# Properties predicted by machine learning for possibly hypothetical materials (not calculations)

Calculations on FMo2P2 (I4/mmm) with ML-r2SCAN yield an ε″ (interband, 1 eV) of 9.2.

Calculations on Hf$_3$Al$_2$In$_4$Cu$_{27}$ (I4/mmm) with ML-r2SCAN yield an ε″ (interband, 1 eV) of 46.7.

Calculations on TiPt4La3 (P6/mmm) with ML-r2SCAN yield an ε″ (interband, 1 eV) of 33.4.

With ML-r2SCAN, we obtain for Pd$_2$Co$_3$Al$_2$ (C2/m) an ε″ (interband, 1 eV) of 33.9.

Calculations on Cu$_4$In (I4/m) with ML-r2SCAN yield an ε″ (interband, 1 eV) of 4.03.

Calculations on La3Ag2Sn4 (C2/m) with ML-r2SCAN yield an ε″ (interband, 1 eV) of 22.9.

With ML-r2SCAN, we obtain for AgSr$_8$ (P6$_3$/mmc) an ε″ (interband, 1 eV) of 23.6.

Calculations on HfAl11Sn5Au6 (Cmmm) with ML-r2SCAN yield an ε″ (interband, 1 eV) of 37.4.

With ML-r²SCAN+rVV10, we obtain for CaAl4Ga8Au4 (P1) an ε″ (interband, 1 eV) of 49.9.

Calculations on Ba$_7$LaRh$_3$ (Cm) with ML-r2SCAN yield an ε″ (interband, 1 eV) of 20.6.

With ML-r2SCAN, we obtain for Rh4Cu3 (I4/mmm) an ε″ (interband, 1 eV) of 75.

Calculations on SiGaTe$_2$ (I4/mcm) with ML-r2SCAN yield an ε″ (interband, 1 eV) of 3.53.